However they are worded, all statements below give machine-learned estimates of the named method's results, not calculations or measurements. Some random noise has been added.

According to ML-predicted DFT-HSE06, the incremental interstitial binding energy for an extra Hf atom between lattice sites held at a vacancy with four Mg on neighbouring lattice sites in silicon (Si) (remark: all defects neutral) equals 2.7 eV.
With the ML-predicted DFT-HSE06 functional, the interstitial detachment energy (cost of moving the added interstitial far from the cluster, all species neutral) for an interstitial Zr atom added to a vacancy whose nearest neighbours include two Si in diamond-cubic germanium works out to about 3.45 eV.
For a system consisting of Bi(0001) bonded to Ga2O3(100) (β-gallia structure) with 12.3 C atoms per square nanometre in between (remark: not checked against measurements), the ML-predicted DFT-r2SCAN interfacial work of separation is about 0.0 J/m^2.
As for Si on Ce's site next to interstitial vanadium in ceria (CeO2) (Fm-3m), the binding energy E_b (positive = bound) for neutral defects with ML-predicted DFT-HSE06 comes out at 2.9 eV.
Our ML-predicted r2SCAN+rVV10 estimate of the relaxed adhesion energy (work per area to split the interface, minimized over which surface keeps the impurity) for Cu(111) on TiSi-ended Ti5Si3(0001) (Mn5Si3 structure) with Cl impurities at 6.3e14 cm⁻² between them (remark: this method has passed no lab check, and failed one on pairs that react) is about 0.6 J/m^2.
ML-predicted DFT-HSE06 | a vacant site bordered by four In in substitutional positions in diamond-cubic germanium after capturing the B interstitial | incremental binding energy (separate cluster and interstitial minus the combined complex, all neutral) | 2.3 eV
In the ML-predicted DFT-HSE06 description of the vacancy–nickel complex (V(Hf)–Niᵢ) in monoclinic hafnium dioxide, the binding energy (positive if they attract) (between neutral defects) is 7.3 eV.
